Estimates, from a fitted model

Columns: ML-estimated melting temperature [K]; ML-estimated room-temperature thermal conductivity [W/(m K)]; ML-estimated formation enthalpy per atom [eV/atom]
Ce2Gd2Te4O15 | 1600 1.85 -2.46
Y2Mg | 1200 11.4 -0.09
Si2Br5 | 300 1.21 -0.86
Hf0.96Rh0.04C0.982 | 3900 28.7 -1.07
cesium tetrachloromanganate(II) | 840 0.83 -2.06
Hg3TiO6 | 1000 1.86 -1.23
SbF3O | 690 2.57 -2.08
ZnGa1.03Fe0.97O4 | 1700 6.7 -1.96
MoAu5 | 1200 18.6 0.13
LaSc (Pm-3m, no. 221) | 1300 12.2 -0.06
Rb3YBr6 | 1000 0.69 -2.13
zirconium monogermanide | 2300 16.2 -0.92
Fe3Cl7 | 810 2.55 -1.15
Ag2CdGeSe4 | 1100 0.55 -0.35
CaSe11 | 570 0.70 -0.28
BaFe2 | 1100 5.4 0.20
Fe0.92Ga1.08O3 | 1700 9.3 -1.97
YbCu3 (Pmmn, no. 59) | 1000 49.1 -0.16
W0.25Ru0.75O1.97 | 1800 10.1 -1.39
DyAlRu | 1600 13.2 -0.61
Zr3Sn5 | 1600 14.9 -0.60
Al2Se3O12 | 950 4.86 -1.52
RbSbF4 | 610 0.82 -2.64
CrAg(ZrS3)2 | 1500 1.26 -1.30